At the ML-r2SCAN with HSE06's shift level, amorphous Si56Bi29B15 oxide (remark: a learned potential made the glass; this method failed a lab check) shows a predicted Tauc optical gap of 4.55 eV.
According to ML-r2SCAN meta-GGA, the (011̄1) Th₂ZrO₆ surface (P3̄m1, No. 164) has a surface energy γ of 0.92 J/m^2.
At the ML-r2SCAN meta-GGA level, Mg₈Cu₅As₉S (Pm, No. 6) shows a predicted band gap E_g of 0.00 eV.
At the ML-r2SCAN meta-GGA level, GaPdPt₂Rh (P4mm, No. 99) shows a formation enthalpy of -0.33 eV/atom.